Learned estimates of DFT results for possibly hypothetical materials (not simulated directly):

When Sc3AuAg5 (space group P-62m) is calculated with ML-r²SCAN, the elastic constant (C44) is 34.4 GPa.